Mg₂CdBe₂Te₅ (space group No. 9), substitutional bismuth on the tellurium site by an ML model of the study of a defect (r²SCAN+rVV10, against HSE06's band edges, with one trapped carrier's self-interaction removed) (remark: further charges may be stable) -> defect formation energy at mid-gap under the most favorable growth conditions 1.07 eV
Ti₃SnO₈ (space group No. 21), interstitial lithium atom by ML-r²SCAN with HSE06 band edges (remark: further charges may be stable) -> (+1/0) level relative to the valence band maximum 3.77 eV
In₀.₆₂₅Ga₀.₃₇₅As–In₀.₁₈₇₅Al₀.₈₁₂₅As₀.₅₆₂₅Sb₀.₄₃₇₅ heterointerface on GaP₀.₀₆₂₅Sb₀.₉₃₇₅(001) by ML-HSE06+SOC (remark: this method failed a lab check) -> valence-band edge of In₀.₆₂₅Ga₀.₃₇₅As above that of In₀.₁₈₇₅Al₀.₈₁₂₅As₀.₅₆₂₅Sb₀.₄₃₇₅ 0.07 eV
Dy₃CuGeS₇ (space group No. 173) by ML-r²SCAN and r²SCAN+rVV10 -> ε_s 14.8
amorphous Ga0.9Nb0.1O1.6 on GaN by ML-r²SCAN with hybrid band edges (remark: a learned potential made the glass; this method failed a lab check) -> conduction-band offset ΔE_c (Ga₀.₉Nb₀.₁O₁.₆ relative to GaN) 0.66 eV
ScCrB4 (space group Pbam) by ML-r²SCAN+rVV10 -> predicted band gap 0.00 eV
TiReB (space group No. 69), (010) face by ML-r2SCAN -> r2SCAN-calculated fluorine adsorption energy ΔE_F -2.33 eV
In₀.₁₈₇₅Al₀.₁₈₇₅Ga₀.₆₂₅As₀.₅Sb₀.₅–GaAs₀.₀₆₂₅Sb₀.₉₃₇₅ heterointerface on InP(001) by ML-HSE06+SOC (remark: this method failed a lab check) -> valence-band edge of In₀.₁₈₇₅Al₀.₁₈₇₅Ga₀.₆₂₅As₀.₅Sb₀.₅ above that of GaAs₀.₀₆₂₅Sb₀.₉₃₇₅ -0.45 eV